Predictions of a model fitted to DFT (not calculations)

Compound, Space group, System, Functional, E_vac − E_VBM [eV]
RbBiCl4, C2/c, (001) surface, ML-r2SCAN+rVV10, 7.3